Neural-network predictions for possibly hypothetical materials

formula  symmetry  method  result
Hg₂PbSrF₈  I4̄m2  ML-r²SCAN  hole effective mass m_h* 3.2 m₀
H₆C₄S₄N  P2₁/c  ML-HSE06 with spin-orbit coupling where it matters, averaged at 300 K, over all directions  direction-averaged hole mass from HSE06 3.9 m₀
Ag₂Co₃Cs₄Cl₁₂  Pbam  ML-r2SCAN+U  hole effective mass m_h* 2.63 m₀
Zn₅Si₂O₃F₈  I4₁/amd  ML-r²SCAN  hole effective mass m_h* 2.27 m₀